Estimated by a model fitted to DFT

We ran ML-predicted HSE06 on In on Zr's site next to Ti on Zr's site in monoclinic ZrO2 (P21/c) and found that its pair binding energy (In_Zr(-1) + Ti_Zr(-1) → In_Zr–Ti_Zr(-2)) is -0.13 eV.